{"compound": "solid solution of sodium in ruthenium at a temperature of 900 K", "method": "ML-r²SCAN", "free energy of segregation to grain boundaries [eV]": -0.92}